{"formula": "amorphous Se76B24", "xc": "ML-DFT (r2SCAN)", "remark": "a learned potential made the glass; the modulus is about 15% above a fully relaxed glass's", "elastic modulus [GPa]": 15.5}
{"formula": "Tl2NaFeCl6 (thallium sodium iron chloride)", "sg": "Fm-3m", "xc": "ML-hybrid DFT (HSE06)", "ε_inf": 3.78}
{"formula": "AlV4BSbC", "sg": "P-6m2", "xc": "ML-DFT (r2SCAN)", "shear modulus μ [GPa]": 103}
{"formula": "SrRh2O4 (strontium rhodium oxide)", "sg": "Fd-3m", "case": "oxygen vacancy", "xc": "ML-r2SCAN with HSE06 band edges", "remark": "further charges may be stable", "(0/−) defect level above the top of the valence band [eV]": 1.87}
{"formula": "double perovskite La2MgZrO6", "xc": "ML-r2SCAN+rVV10", "static dielectric constant κ": 26.4}
{"formula": "Ca0.5Ba0.5HfO3–LaScO3 heterointerface on SrTiO3(001)", "xc": "an ML model of a dielectric-dependent hybrid with spin–orbit coupling", "remark": "this method failed a lab check", "valence band offset ΔEv (positive if lower in the second layer) [eV]": -0.53}
{"formula": "HgCu2F8", "sg": "P21/c", "xc": "ML-DFT (r2SCAN)", "me* [m0]": 3.1}
{"formula": "film of Pm-3m MgAg(100) on I4/mmm Pa(110)", "xc": "ML-r2SCAN+rVV10", "remark": "this method failed a lab check", "ideal work of separation [J m-2]": 2.33}
{"formula": "amorphous Ca2Y2O5/InGaAs2", "xc": "ML-r2SCAN with hybrid band edges", "remark": "a learned potential made the glass; this method failed a lab check", "conduction band offset (insulator relative to the semiconductor) [eV]": 2.42}
{"formula": "film of P63/mmc Dy(10-10) on Pm-3m BaSnO3(100)", "xc": "ML-r2SCAN+rVV10", "remark": "this method failed a lab check", "ideal work of separation [J m-2]": 4.41}
{"formula": "CaY5InSn2", "sg": "P1", "xc": "ML-DFT (r2SCAN)", "formation energy from the elements [eV atom⁻¹]": -0.62}
{"formula": "MgZn2S3 (magnesium zinc sulfide)", "sg": "Cc", "case": "antisite sulfur on the magnesium sublattice", "xc": "ML-hybrid DFT (HSE06)", "remark": "further charges may be stable", "(+/0) defect level above the top of the valence band [eV]": 0.87}
{"formula": "Ca9AgGe12SbAu16", "sg": "P-3m1", "xc": "ML-DFT (r2SCAN)", "shear modulus μ [GPa]": 23.8}
{"formula": "tetragonal double perovskite Sr2GaSbO6", "case": "neodymium on the gallium site", "xc": "ML-DD-RSH-CAM", "remark": "further charges may be stable; 4f levels left out", "(+/0) defect level above the top of the valence band [eV]": 1.20}
{"formula": "Bi25RuO40 (bismuth ruthenium oxide)", "sg": "R3", "xc": "ML-DFT (r2SCAN)", "mh [m0]": 11.0}
{"formula": "amorphous Al2O3 covered by largely disordered PbW", "xc": "ML-DFT (r2SCAN)", "remark": "a learned potential made the glass", "work of separation with slabs frozen at the interface geometry [J m-2]": 0.52}
{"formula": "Ti2Ru5B4", "sg": "Pbam", "case": "(110) surface", "xc": "ML-DFT (r2SCAN)", "specific surface energy [J m-2]": 2.92}
{"formula": "AgPd2PtS4 (silver palladium platinum sulfide)", "sg": "P42/m", "xc": "ML-rev-vdW-DF2", "estimated band gap Eg [eV]": 0.00}
{"formula": "YIr2Si", "sg": "P63/mmc", "xc": "ML-hybrid DFT (HSE06)", "estimated band gap Eg [eV]": 0.00}
{"formula": "film of P-1 CaGe2O5(100) on I41/amd TiO2(112)", "xc": "ML-r2SCAN+rVV10", "remark": "this method failed a lab check", "ideal work of separation [J m-2]": 1.28}
{"formula": "amorphous Si57Mg36Y7 oxide", "xc": "an ML model of a learned potential", "specific mass [g/cm³]": 2.72}
{"formula": "a-Ti0.57Si0.35Ta0.08O2.04", "xc": "ML-hybrid DFT (HSE06)", "remark": "a learned potential made the glass", "estimated Eg (with band tails) [eV]": 4.26}
{"formula": "CaPtSe", "sg": "P63/mmc", "xc": "ML-DFT (r2SCAN)", "formation energy from the elements [eV atom⁻¹]": -1.26}
{"formula": "BiOI monolayer contacted by Mg(10-10)", "xc": "ML-r2SCAN+rVV10", "unrelaxed interfacial cleavage energy [J m-2]": 0.33}
{"formula": "C12H14Cl2N2O8", "sg": "P-1", "xc": "ML-r2SCAN+rVV10", "me* [m0]": 5.4}
{"formula": "In0.25Ga0.75As/ZnSe0.875Te0.125 on InP(001)", "xc": "ML-HSE06 with spin–orbit coupling", "remark": "this method failed a lab check", "valence band offset ΔEv (positive if lower in the second layer) [eV]": 0.64}
{"formula": "Cs3F2Cl", "sg": "P-3m1", "xc": "ML-r2SCAN+rVV10", "mh [m0]": 5.8}
{"formula": "Na2Si4O9", "sg": "P63/m", "xc": "ML-r2SCAN and r2SCAN+rVV10", "static dielectric constant κ": 6.6}
{"formula": "NaLiSi2Te5", "sg": "P1", "xc": "ML-r2SCAN+rVV10", "formation energy from the elements [eV atom⁻¹]": -0.45}
{"formula": "Mg4Ti6Mo6InGeC9", "sg": "C2/m", "case": "(1 1 2) surface plane", "xc": "ML-RPBE", "ΔE_C (RPBE) [eV]": 1.84}
{"formula": "film of Pm-3m SrHg(100) on Fd-3m Ge(100)", "xc": "ML-r2SCAN+rVV10", "remark": "this method failed a lab check", "ideal work of separation [J m-2]": 1.80}
{"formula": "Ba3PoO6", "sg": "P21/c", "case": "at 300 K", "xc": "ML-DFT (r2SCAN)", "isotopically pure lattice thermal conductivity [W/(m·K)]": 0.95}